# Values estimated by a neural network for materials that may not exist (not first-principles results)

According to an ML model of a dielectric-dependent hybrid+SOC, the LaScO3/Ag0.5K0.5TaO3 interface on SrTiO3(001) (remark: this method failed a lab check) has a valence band offset Ev(LaScO3) − Ev(K0.5Ag0.5TaO3) of -0.20 eV.
At the ML-r2SCAN+D3 level, amorphous Ge52Te23Sb13Se12 (remark: a learned potential made the glass) shows a formation energy of 0.02 eV per atom.
According to ML-DFT (r2SCAN), the (0001) Ca2La6Sc6Fe5Pt5 surface in P63/mmc has a surface energy of 0.85 J m-2.
At the ML-DFT (r2SCAN) level, the (0001) CaAc3Rh4O14 surface in R-3m shows a work function φ of 4.45 eV.
According to ML-r2SCAN+rVV10, Ba3AsP3N5Cl3 in P-4m2 has an E_form of -1.49 eV per atom.
According to ML-DFT (r2SCAN), FePt3Ge2 in P21 has an intraband plasma frequency of 2.55 eV.
According to ML-DFT (r2SCAN), Ga and Si on each other's sites in CuGa2Si2O7F2 in Pnma (charge: 0) has a close anti-site pair energy of 1.80 eV.
According to ML-r2SCAN with HSE06 band edges, barium at the potassium position (Ba_K) in K2Na4Be2O5 in P42/mnm (in the growth that favours it most) (remark: further charges may be stable) has a formation energy for EF in the middle of the band gap of -0.26 eV.
At the ML-hybrid DFT (HSE06) level, carbon at the oxygen position (C_O) in LiNbO3-type magnesium metastannate (remark: further charges may be stable) shows a charge-state transition level (1+/0) referenced to the VBM of 3.20 eV.
According to an ML model of the study of adsorption in HSE06 (starting from r2SCAN's structures), the (120) CdZnSeS surface in Pmn21 has an E_ads of H2O (HSE06) of -0.65 eV.
According to ML-hybrid DFT (HSE06), InGeS3 in P-31m has an ε∞ of 6.36.
According to ML-DFT (r2SCAN), GdMnNiGe2 in Cm has an E_form of -0.62 eV per atom.
According to ML-r2SCAN+rVV10, amorphous As25Ba27S48 (remark: a learned potential made the glass) has a mass per unit volume of 4.37 g cm⁻³.
At the ML-r2SCAN+D4 level, the (110) HfGeSe4 surface in Cmc21 shows an E_vac − E_VBM of 5.39 eV.
At the ML-DFT (r2SCAN) level, amorphous W61B33Ta6 (remark: a learned potential made the glass; the modulus is about 15% above a fully relaxed glass's) shows an elastic modulus (E) of 290 GPa.
At the ML-RPBE level, the (010) Y3SbSe3 surface in P1 shows a ΔE_O (RPBE) of -0.33 eV.